Estimates, from a fitted model

# ML-estimated bulk modulus K [GPa]
AgSmO2: 106
CeAlGe3: 77
Zn2Gd(SrO2)4: 105
SrMnH9: 32.3
MnB0.95Al0.05: 221
Eu0.2La0.8Pd3: 123
Ta2.4Hf0.6B4: 287
Eu2S3: 81
Ti3Ir0.94Fe0.06: 165
hexagonal Fe3.3Ca0.1La0.9 [P63/mmc, #194]: 88
Ni(InH4)2: 21.1
MoF2: 57
Rb3SeCl: 15.9
Ni(AlH4)2: 34.2
SmCuAl: 77
Sr4Ni3O10 [P21/c]: 119